Estimated by a model fitted to DFT

Q: What does ML-estimated r2SCAN+rVV10 give for Pm-3m ScRh3(111) on P-3m1 CaMg2Sb2(0001) (remark: this method failed a lab check: work of separation)?
A: The work of separation W_sep is 1.88 J m-2.

Task: estimate the ML-estimated r2SCAN+rVV10 result for MgPd (111) on a Ru (0001) substrate.
Answer: work of separation W_sep 3.22 J m-2

Q: What does ML-estimated r2SCAN+rVV10 give for PrOI (001) on a Ba₂ZnN₂ (101) substrate?
A: The work of separation W_sep is 0.26 J m-2.

Task: estimate the ML-estimated r2SCAN+rVV10 result for TiSe (101̄0) on a Ba₂HfS₄ (001) substrate (remark: this method failed a lab check: work of separation).
Answer: work of separation W_sep 0.78 J m-2